* TlCu3S2 [C2/m]: ML-r²SCAN shifted to the HSE06 gap α_direct at λ = 589 nm 12 per μm
* Mo3(AsO4)4(O2)2 [P-1]: ML-r²SCAN shifted to the HSE06 gap α_direct at λ = 589 nm 0 per μm
* CsGdMo2O8 [Pccm]: ML-r²SCAN+U shifted to the HSE06 gap α_direct at λ = 589 nm 0 per μm
* KBaInWO6 [F-43m]: ML-r²SCAN shifted to the HSE06 gap α_direct at λ = 589 nm 0 per μm
* Rb2NaAgSn2F12 [P312]: ML-r²SCAN shifted to the HSE06 gap α_direct at λ = 589 nm 0 per μm
* BiSF [Pnma]: ML-r²SCAN+rVV10 shifted to the HSE06 gap α_direct at λ = 589 nm 0 per μm
* Tl2ZnMgF6 [Fm-3m]: ML-r²SCAN+U shifted to the HSE06 gap α_direct at λ = 589 nm 0 per μm
* SrPbCl4 [P2/m]: ML-r²SCAN+rVV10 shifted to the HSE06 gap α_direct at λ = 589 nm 0 per μm